Learned estimates of DFT results for possibly hypothetical materials (not first-principles results)

We ran ML-DFT (r2SCAN) on Li2RuNbO6 [Pc] and found that its energy of formation is -2.12 eV per atom.
We ran an ML model of a dielectric-dependent hybrid + SOC on the junction between Ca0.5Sr0.5SnO3 and AgSbO3 grown on KTa0.25Nb0.75O3(001) (remark: this method failed a lab check) and found that its hole barrier from the first layer into the second is -1.32 eV.
When melt-quenched amorphous Te76Ge18Sn6 is calculated with ML-r2SCAN+rVV10 (remark: a learned potential made the glass), the formation energy is 0.05 eV/atom.
When a Ni2Ge(100)/ZnTe(110) Schottky contact is calculated with ML-r2SCAN+rVV10 with HSE06 band edges (remark: this method failed a lab check), the electron barrier is 1.18 eV.
When phosphorus in copper at 600 K is calculated with ML-DFT (r2SCAN), the free energy of segregation to grain boundaries is -0.86 eV.
We ran an ML model of a learned potential on melt-quenched amorphous Y0.6Si0.34Al0.06O1.19N0.32 and found that its density is 4.35 g/cm³.
When Al on Mg's site in CaMg2Bi2 [P-3m1] (in the growth that favours it most) is calculated with ML-r2SCAN+rVV10 with HSE06 band edges (remark: further charges may be stable), the formation energy with Fermi level in mid gap is 0.57 eV.
We ran ML-RPBE on the PdCo5Se8(211) surface [F-43m, No. 216] and found that its adsorption energy of N by RPBE is 1.60 eV.